Estimates, from a fitted model

Columns: ML-estimated Debye temperature θ_D [kelvin]; ML-estimated polycrystalline Young's modulus [GPa]; ML-estimated coefficient of linear thermal expansion [10⁻⁶/K]; ML-estimated melting point [kelvins]; ML-estimated heat of formation [eV per atom]
YSiPt3: 260, 187, 9.7, 1802, -1.07
BaF1.9H0.1: 280, 64, 20.4, 1472, -4.04
Bi4 Cd3 Nd3: 170, 70, 15.5, 1280, -0.69
Ga5 Ru1: 310, 131, 14.3, 907, -0.28
Zn0.7Be0.3Se: 310, 88, 8.4, 1597, -0.90
Cd1 Nb1 Sb2 Sc2: 280, 124, 11.4, 1700, -0.71
Ca0.75Sr0.25O: 560, 174, 13.0, 2719, -3.23
Cd1 Cr2 Te6 Zn2: 190, 52, 11.5, 1130, -0.44